Estimated by a model fitted to DFT

At the surrogate r2SCAN+rVV10 level, hexagonal Zr5Si3(0001)/rhombohedral Ti5Al2C3(0001) shows a W_sep of 3.95 J m-2. According to surrogate r2SCAN+rVV10, β-PbF2(111)/monoclinic ScNbO4(010) has a W_sep of 0.92 J m-2. According to surrogate r2SCAN+rVV10, CsCl-type NdZn(100)/orthorhombic Rh2O3(010) (remark: this method failed a lab check: work of separation) has a W_sep of 4.39 J m-2. According to surrogate r2SCAN+rVV10, hexagonal Tm(0001)/rhombohedral PdCoO2(0001) has a W_sep of 6.32 J m-2.